Surrogate-model predictions

Q: What does ML-estimated HSE06 hybrid DFT give for the Ta_Al–H_i complex in α-Al2O3 (R-3c, #167)?
A: The pair binding energy for Ta_Al^0 + H_i^- -> (Ta_Al–H_i)^- (isolated defects minus complex) is 1.45 eV.

Q: What does estimated HSE06 hybrid DFT give for the S_C–Te_Si complex in 4H-CSi?
A: The pair binding energy for S_C^0 + Te_Si^0 -> (S_C–Te_Si)^0 (isolated defects minus complex) is 1.12 eV.

Task: estimate the ML-HSE06 hybrid DFT result for the Li_Ti–Si_Ti complex in rutile O2Ti (P4_2/mnm, #136).
Answer: pair binding energy for Li_Ti^3- + Si_Ti^0 -> (Li_Ti–Si_Ti)^3- (isolated defects minus complex) 0.17 eV